In place of calculations or measurements, all entries below give a machine-learned model's estimate of what the named method would yield. Some random noise has been added.

Using ML-predicted hybrid DFT (HSE06), we find that the binding energy for neutral pair from neutral constituents (energy cost of separating the pair) for the complex formed by a B interstitial defect and a Co interstitial defect in diamond-cubic Ge (Fd-3m) is 1.7 eV.
System: a vacant site bordered by one Be in substitutional positions in silicon-I after capturing an interstitial Ni atom (remark: all defects neutral); functional: ML-predicted hybrid DFT (HSE06); interstitial-to-cluster binding energy: 3.0 eV.
Question: For the complex formed when interstitial Hf joins a vacancy decorated with two B on adjacent substitutional sites in α-Ge, what is the trap binding energy (last interstitial only, all species neutral, positive if trapped) in ML-predicted hybrid DFT (HSE06)? Answer: 4.7 eV.
The ML-predicted hybrid DFT (HSE06) binding energy of the complex (energy released on pairing) for neutral defects for Te on Ge's site next to interstitial F in diamond-cubic Ge (Fd-3m) is about 1.6 eV.
Q: What is the ML-predicted hybrid DFT (HSE06) binding energy of the complex (positive means attraction) for neutral pair from neutral constituents for a complex of substitutional Ni and substitutional Mg in Ge (germanium)? A: about 1.0 eV.
